Neural-network predictions for possibly hypothetical materials (not simulated directly):

[ML-r²SCAN] Zr3CoTa4 (Pmmm): largest site-resolved magnetic moment = 1.52 μB
[ML-r²SCAN] B₂Co₂Sc (P3̄): real part ε1 of the complex permittivity for 633 nm light = 0.4
[ML-r²SCAN] Y5Ru4In (P4/mmm): cohesive energy = 5.20 eV/atom
[ML-r²SCAN+rVV10 and r²SCAN] OSeW (P6̄m2): total infrared absorption intensity = 250 km/mol